ML-DFT-r2SCAN predicts that Ca2KO4Re [#82] has a m_h* of 8.0 mₑ.
ML-DFT-r2SCAN gives HfMn2PtZr8 [#1] a modulus of rigidity of 37.1 GPa.
ML-DFT-r2SCAN gives Al5SnY [#123] a bare plasma frequency ω_pl of 6.13 eV.
ML-DFT-r2SCAN gives InLa12Si6 [#204] a formation energy from the elements of -0.59 eV/atom.
ML-r2SCAN+U gives a neutral Ni vacancy in Ni2MoO6 [P6322] (Ni-rich) a defect formation enthalpy ΔH_f of 4.42 eV.
ML-DFT-r2SCAN predicts that Ta3B4 on ZnO(000-1) has an interfacial energy σ of -0.53 J m⁻².
ML-DFT-r2SCAN gives MgO6Pu2Rh [#14] a bulk modulus B_0 of 178 GPa.
ML-DFT-HSE06 gives Cl2KO3TlZn2 [#160] an electronic contribution to the dielectric constant of 3.23.
ML-r2SCAN with HSE06 band edges gives a Ca5Au3/Si (100) stack, with In segregated at the interface (remark: this method failed a lab check) an n-SBH of 0.33 eV.
ML-r2SCAN+rVV10 predicts that a-In0.64Ta0.18Ga0.11S0.07 (remark: a learned potential made the glass) has a mass per unit volume of 8.03 g/cm^3.
ML-r2SCAN+rVV10 predicts that magnesium hydroxide fluoride [#31] has a formation energy from the elements of -2.65 eV/atom.
ML-r2SCAN with HSE06's shift predicts that amorphous Ge47Se48Nb5 (remark: a learned potential made the glass; this method failed a lab check) has a predicted Tauc gap energy E_T of 0.87 eV.